Learned estimates of DFT results for real and hypothetical materials:

[ML-DFT-r2SCAN] CrZn4 (#58) (remark: without LO-TO splitting): maximum zone-center phonon frequency (no LO-TO splitting) = 246 cm^-1
[ML-PBEsol+U] Fe2Ru2O7 (Fd-3m) (remark: without LO-TO splitting): maximum zone-center phonon frequency (no LO-TO splitting) = 743 cm^-1
[ML-DFT-r2SCAN] Tm2Ta7BI2O21 (#2) (remark: without LO-TO splitting): maximum zone-center phonon frequency (no LO-TO splitting) = 1169 cm^-1
[ML-r2SCAN+rVV10] Ca4Cd6Hg5O15 (#15) (remark: without LO-TO splitting): maximum zone-center phonon frequency (no LO-TO splitting) = 625 cm^-1
[ML-r2SCAN+U] Li6MnF12 (#148) (remark: without LO-TO splitting): maximum zone-center phonon frequency (no LO-TO splitting) = 658 cm^-1
[ML-r2SCAN+U] Fe2Sc4O9 (#225) (remark: without LO-TO splitting): maximum zone-center phonon frequency (no LO-TO splitting) = 709 cm^-1
[ML-DFT-r2SCAN] KMo4N7 (#62) (remark: without LO-TO splitting): maximum zone-center phonon frequency (no LO-TO splitting) = 947 cm^-1
[ML-DFT-r2SCAN] Sc3NbO6 (#11) (remark: without LO-TO splitting): maximum zone-center phonon frequency (no LO-TO splitting) = 667 cm^-1
[ML-PBEsol+U] Ca4HgO5 (#12) (remark: without LO-TO splitting): maximum zone-center phonon frequency (no LO-TO splitting) = 462 cm^-1
[ML-r2SCANh] BaB2(TeO3)4 (#2) (remark: without LO-TO splitting): maximum zone-center phonon frequency (no LO-TO splitting) = 1153 cm^-1
[ML-DFT-r2SCAN] Sr5Gd2Ta2Bi2O16 (#12) (remark: without LO-TO splitting): maximum zone-center phonon frequency (no LO-TO splitting) = 792 cm^-1
[ML-DFT-r2SCAN] Ra2ZnS2F2 (P-4m2) (remark: without LO-TO splitting): maximum zone-center phonon frequency (no LO-TO splitting) = 309 cm^-1
[ML-r2SCAN+U] Na2Sr4Co3H12O15 (#2) (remark: without LO-TO splitting): maximum zone-center phonon frequency (no LO-TO splitting) = 3775 cm^-1
[ML-r2SCAN+U] Sr3Cr2S8 (#1) (remark: without LO-TO splitting): maximum zone-center phonon frequency (no LO-TO splitting) = 494 cm^-1
[ML-DFT-HSE06] NaPO3 (sodium metaphosphate) (#148) (remark: without LO-TO splitting): maximum zone-center phonon frequency (no LO-TO splitting) = 1087 cm^-1
[ML-r2SCAN+rVV10] Pt2GaSe5F (#173) (remark: without LO-TO splitting): maximum zone-center phonon frequency (no LO-TO splitting) = 394 cm^-1